Machine-learning estimates, not calculations

estimated r2SCAN+rVV10 predicts that Ti₂O(101̄0) (P3̄m1) on a Be(0001) (P6₃/mmc) substrate has a work of separation of 3.94 J m⁻². estimated r2SCAN+rVV10 gives Ti₅Se₄(100) (I4/m) on a Si₃N₄(101̄0) (P6₃/m) substrate (remark: this method failed a lab check: work of separation) a work of separation of 1.02 J m⁻².